Approximate values from a learned model for real and hypothetical materials.

- Sr4Hf3SnO12 (space group P-1), Li on Sr's site: ML-r²SCAN with HSE06 band edges (remark: further charges may be stable) transition level above valence band (0/-1) 0.98 eV
- Ba4SSe3 (space group Pmmm): ML-r²SCAN and r²SCAN+rVV10 electronic permittivity 4.67
- orthorhombic Co2P, pair of Co_P and P_Co antisite defects, charge: 0: ML-r²SCAN energy to exchange two nearby atoms 3.41 eV
- Lu2Se3 (space group Ia-3, #206), (110) facet, from the bulk band edges: ML-r²SCAN+rVV10 ionization potential 5.80 eV
- P-3m1 ZrTe2(0001) on P63cm YInO3(11-20): ML-r²SCAN+rVV10 with HSE06 band edges (remark: this method failed a lab check) electron barrier 1.95 eV
- BiO8P2Y (space group P-3m1, #164), (0001) facet, from the bulk band edges: ML-r²SCAN ionization potential 5.89 eV
- Ba2IrO6Sc (space group C2/m, #12), (201) facet: ML-RPBE adsorption energy of S by RPBE -0.66 eV
- monolayer Bi2Te3 on graphite: ML-r²SCAN+rVV10 unrelaxed work of separation 0.26 J/m²